Learned estimates of DFT results for materials that may not exist

SrBiS2F [#129] | ML-r2SCAN+rVV10 | spin-orbit-corrected formation energy per atom: -1.98 eV per atom
Rb2TiCl2Br4 [#139] | ML-r2SCAN+rVV10 | spin-orbit-corrected formation energy per atom: -1.86 eV per atom